Task: estimate the ML-r²SCAN+U shifted to the HSE06 gap result for Ba$_{2}$CoUO$_{6}$ (space group Fm-3m).
Answer: long-wavelength refractive index 2.12